Predictions of a model fitted to DFT for known or invented materials.

1. Ca2ScRuO6 (P21/c): ML-r2SCAN and HSE06 ε(0) 24.8
2. Ba3Sr3Si3PtO14 (R-3): ML-HSE06 ε(0) 13.2
3. CaTiF6 (calcium fluorotitanate) (P21): ML-r2SCAN ε(0) 6.50
4. ordered SnTe0.5Se0.5 (P21): ML-r2SCANh ε(0) 41.2
5. Mg2Th3O8 (P63mc): ML-r2SCANh ε(0) 18.6
6. Li3CeBi2 (P-3m1): ML-r2SCAN and HSE06 ε(0) 27.1
7. C15H17N3O (P-1): ML-r2SCAN ε(0) 3.96
8. PbTh3O8 (I-43m): ML-r2SCAN and HSE06 ε(0) 25.0